Surrogate-model predictions

compound  method  remark  result
Fe₃Al₂Si₄(001) grown on CuAlTe₂(110)  ML-estimated r2SCAN+rVV10  this method failed a lab check: work of separation  ideal work of separation (W_sep) 1.73 J/m^2
Nb₂Se₃(10-1) grown on tetragonal HfO₂(100)  ML-estimated r2SCAN+rVV10  this method failed a lab check: work of separation  ideal work of separation (W_sep) 0.82 J/m^2
NiB(110) grown on RbErS₂(0001)  ML-estimated r2SCAN+rVV10  this method failed a lab check: work of separation  ideal work of separation (W_sep) 0.44 J/m^2
BaGeF₆(01-12) grown on cubic CuI(110)  ML-estimated r2SCAN+rVV10  -  ideal work of separation (W_sep) 0.2 J/m^2
Fm-3m NbN(100) on Fm-3m LaTe(100)  ML-estimated r2SCAN+rVV10  -  ideal work of separation (W_sep) 1.29 J/m^2
scheelite-structured CaMoO₄(001) with an Ir(001) overlayer  ML-estimated r2SCAN+rVV10  this method failed a lab check: a work of adhesion's change between two substrates  separation work 1.18 J/m^2
PtCoO₂(01-12) grown on cubic GeTe(110)  ML-estimated r2SCAN+rVV10  this method failed a lab check: work of separation  ideal work of separation (W_sep) 1.14 J/m^2
Sn(110) grown on Cd(0001)  ML-estimated r2SCAN+rVV10  -  ideal work of separation (W_sep) 0.91 J/m^2
ThCu₂P₂(0001) grown on TiS₃(001)  ML-estimated r2SCAN+rVV10  -  ideal work of separation (W_sep) 0.76 J/m^2
Fm-3m PbTe(111) on P63/mmc WS2(0001)  ML-estimated r2SCAN+rVV10  -  ideal work of separation (W_sep) 0.28 J/m^2
Pt₂Ge(11-21) grown on hexagonal BN(0001)  ML-estimated r2SCAN+rVV10  this method failed a lab check: work of separation  ideal work of separation (W_sep) 0.4 J/m^2
cubic SrZrO₃(100) grown on InGaO₃(11-20)  ML-estimated r2SCAN+rVV10  -  ideal work of separation (W_sep) 2.25 J/m^2
TlErS₂(0001) grown on TiO₂(110) [P4₂/mnm]  ML-estimated r2SCAN+rVV10  -  ideal work of separation (W_sep) 0.25 J/m^2
VB(001) grown on VNi₃(112)  ML-estimated r2SCAN+rVV10  -  ideal work of separation (W_sep) 5.09 J/m^2
P42/mnm IrO2(101) on P-6m2 WC(10-10)  ML-estimated r2SCAN+rVV10  -  ideal work of separation (W_sep) 3.13 J/m^2
Fm-3m Pb(111) on R-3m KSmS2(10-14)  ML-estimated r2SCAN+rVV10  this method failed a lab check: work of separation  ideal work of separation (W_sep) 0.47 J/m^2
Cu₃Ge(100) grown on WSi₂(110)  ML-estimated r2SCAN+rVV10  -  ideal work of separation (W_sep) 3.08 J/m^2
ZrRu(110) grown on Ir(111)  ML-estimated r2SCAN+rVV10  -  ideal work of separation (W_sep) 5.06 J/m^2
HfC(100) grown on MgGeP₂(110)  ML-estimated r2SCAN+rVV10  this method failed a lab check: work of separation  ideal work of separation (W_sep) 1.35 J/m^2
Nb₃Sn(110) grown on Ta₂GaC(0001)  ML-estimated r2SCAN+rVV10  -  ideal work of separation (W_sep) 4.55 J/m^2
V₅Si₃(110) grown on FeAl₆(111)  ML-estimated r2SCAN+rVV10  -  ideal work of separation (W_sep) 3.55 J/m^2
Imma BaAg2(011) on P63/mmc Tc(10-10)  ML-estimated r2SCAN+rVV10  -  ideal work of separation (W_sep) 2.32 J/m^2
Xe(111) grown on Cu₂HgSiTe₄(110)  ML-estimated r2SCAN+rVV10  -  ideal work of separation (W_sep) 0.18 J/m^2
Fm-3m NaI(100) on P-3m1 HfS2(0001)  ML-estimated r2SCAN+rVV10  -  ideal work of separation (W_sep) 0.21 J/m^2